Rough figures, taken from calculations and perturbed at random

La on Hf's site next to a vacancy of O in HfO2 [Pca21] was studied in approximate DFT-HSE06, where its binding energy Eb ((La(Hf)-Va(O))′ from La(Hf)′ + Va(O)×, positive means attraction) equals 0.25 eV.